Rough figures, taken from calculations and perturbed at random.

The approximate r2SCAN+rVV10 with HSE06 band edges ΔE_v (WSe2 relative to GaS) for 1L-GaS/1L-WSe2 (remark: this method failed a lab check: barrier for holes) is 1.0 eV.
The approximate r2SCAN+rVV10 with HSE06 band edges data give the ΔE_v (GaS relative to BN) for 1L-BN/1L-GaS (remark: this method failed a lab check: barrier for holes) as -0.35 eV.
Approximate r2SCAN+rVV10 with HSE06 band edges predicts the ΔE_v (WTeS relative to ZrSe2) for 1L-ZrSe2/1L-WTeS (remark: this method failed a lab check: barrier for holes) to be -0.37 eV.
Density functional theory with approximate r2SCAN+rVV10 with HSE06 band edges puts the ΔE_v (GaSe relative to BiOCl) for BiOCl on GaSe (remark: this method failed a lab check: barrier for holes) at 1.8 eV.
The approximate r2SCAN+rVV10 with HSE06 band edges prediction for the ΔE_v (ZrS2 relative to Bi2Te3) of Bi2Te3 on ZrS2 (remark: this method failed a lab check: barrier for holes) is about -1.5 eV.
For the ΔE_v (WSe2 relative to BiTeCl) of 1L-BiTeCl/1L-WSe2 (remark: unreliable, as it has next to no gap; this method failed a lab check: barrier for holes), approximate r2SCAN+rVV10 with HSE06 band edges yields 1.98 eV.
Turning to 1L-PtSTe/1L-WS2 (remark: this method failed a lab check: barrier for holes), the approximate r2SCAN+rVV10 with HSE06 band edges ΔE_v (WS2 relative to PtSTe) amounts to -0.8 eV.
The approximate r2SCAN+rVV10 with HSE06 band edges value of the ΔE_v (SnSe2 relative to MoSeS) for 1L-MoSeS/1L-SnSe2 (remark: this method failed a lab check: barrier for holes) is -0.10 eV.
